titanium(10-11)–monolayer platinum disulfide interface by ML-r2SCAN+rVV10 with HSE06 band edges (remark: this method failed a lab check) -> n-type SBH 2.00 eV
monolayer WSSe (S side down) on HfSiS by ML-r2SCAN+rVV10 with HSE06 band edges (remark: this method failed a lab check) -> n-type SBH 0.79 eV
iridium ditelluride–monolayer WSi2N4 interface by ML-r2SCAN+rVV10 with HSE06 band edges (remark: this method failed a lab check) -> n-type SBH 1.99 eV
copper(100)–monolayer bismuth oxychloride interface by ML-r2SCAN+rVV10 with HSE06 band edges (remark: this method failed a lab check) -> n-type SBH -0.37 eV
monolayer Bi2Te3 on AuIn2(111) by ML-r2SCAN+rVV10 with HSE06 band edges (remark: this method failed a lab check) -> n-type SBH -0.75 eV
Pt3Sn(111)–monolayer antimonene interface by ML-r2SCAN+rVV10 with HSE06 band edges (remark: this method failed a lab check) -> n-type SBH 0.82 eV
zirconium ditelluride–monolayer germanium monosulfide interface by ML-r2SCAN+rVV10 with HSE06 band edges (remark: this method failed a lab check) -> n-type SBH 1.81 eV
Pt3Sn(111)–monolayer tin selenide interface by ML-r2SCAN+rVV10 with HSE06 band edges (remark: this method failed a lab check) -> n-type SBH 0.91 eV
nickel disilicide (110)–monolayer hafnium diselenide interface by ML-r2SCAN+rVV10 with HSE06 band edges (remark: this method failed a lab check) -> n-type SBH 0.30 eV
rhodium ditelluride–monolayer MoSSe (Se side down) interface by ML-r2SCAN+rVV10 with HSE06 band edges (remark: this method failed a lab check) -> n-type SBH 1.19 eV
hafnium ditelluride–monolayer antimony telluride interface by ML-r2SCAN+rVV10 with HSE06 band edges (remark: this method failed a lab check) -> n-type SBH 0.36 eV
osmium(0001)–monolayer tin selenide interface by ML-r2SCAN+rVV10 with HSE06 band edges (remark: this method failed a lab check) -> n-type SBH 0.72 eV
monolayer PtS2 on ZrSiSe by ML-r2SCAN+rVV10 with HSE06 band edges (remark: this method failed a lab check) -> n-type SBH 0.79 eV
copper(111)–monolayer molybdenum diselenide interface by ML-r2SCAN+rVV10 with HSE06 band edges (remark: this method failed a lab check) -> n-type SBH 0.60 eV
iridium oxide (110)–monolayer bismuth selenide interface by ML-r2SCAN+rVV10 with HSE06 band edges (remark: this method failed a lab check) -> n-type SBH -0.23 eV
gold(100)–monolayer zirconium disulfide interface by ML-r2SCAN+rVV10 with HSE06 band edges (remark: this method failed a lab check) -> n-type SBH 0.36 eV
monolayer Sb2Te3 on Cr(110) by ML-r2SCAN+rVV10 with HSE06 band edges (remark: this method failed a lab check) -> n-type SBH -0.23 eV
monolayer WSSe (S side down) on Ta(110) by ML-r2SCAN+rVV10 with HSE06 band edges (remark: this method failed a lab check) -> n-type SBH 0.69 eV
monolayer MoSe2 on NbS2 by ML-r2SCAN+rVV10 with HSE06 band edges (remark: this method failed a lab check) -> n-type SBH 1.76 eV
monolayer MoSi2N4 on NbSe2 by ML-r2SCAN+rVV10 with HSE06 band edges (remark: this method failed a lab check) -> n-type SBH 1.90 eV
cobalt(10-10)–monolayer platinum diselenide interface by ML-r2SCAN+rVV10 with HSE06 band edges (remark: this method failed a lab check) -> n-type SBH 1.10 eV
nickel disilicide (111)–monolayer germanium monosulfide interface by ML-r2SCAN+rVV10 with HSE06 band edges (remark: this method failed a lab check) -> n-type SBH 1.12 eV
lead(110)–monolayer tin selenide interface by ML-r2SCAN+rVV10 with HSE06 band edges (remark: this method failed a lab check) -> n-type SBH 0.60 eV
monolayer GeS on Pd(100) by ML-r2SCAN+rVV10 with HSE06 band edges (remark: this method failed a lab check) -> n-type SBH 0.99 eV
zinc(0001)–monolayer germanium selenide interface by ML-r2SCAN+rVV10 with HSE06 band edges (remark: this method failed a lab check) -> n-type SBH 0.81 eV
magnesium(0001)–monolayer zirconium trisulfide interface by ML-r2SCAN+rVV10 with HSE06 band edges (remark: this method failed a lab check) -> n-type SBH 0.01 eV
yttrium(0001)–monolayer bismuth oxychloride interface by ML-r2SCAN+rVV10 with HSE06 band edges (remark: this method failed a lab check) -> n-type SBH 0.33 eV
zirconium(0001)–monolayer antimony telluride interface by ML-r2SCAN+rVV10 with HSE06 band edges (remark: this method failed a lab check) -> n-type SBH -0.14 eV
monolayer BiOBr on VTe2 by ML-r2SCAN+rVV10 with HSE06 band edges (remark: this method failed a lab check) -> n-type SBH -0.01 eV
nickel monoaluminide (110)–monolayer h-BN interface by ML-r2SCAN+rVV10 with HSE06 band edges (remark: this method failed a lab check) -> n-type SBH 3.43 eV
silver(111)–monolayer gallium(II) sulfide interface by ML-r2SCAN+rVV10 with HSE06 band edges (remark: this method failed a lab check) -> n-type SBH 0.46 eV
Cu3Au(111)–monolayer phosphorene interface by ML-r2SCAN+rVV10 with HSE06 band edges (remark: this method failed a lab check) -> n-type SBH 0.45 eV